Estimated by a model fitted to DFT

| crystal | system | functional | remark | energy of the +1/-1 transition above the valence band top [eV] |
|---|---|---|---|---|
| m-HfO2 | F on O's site next to interstitial Be | estimated HSE06 | shallow levels aren't counted | 5.07 |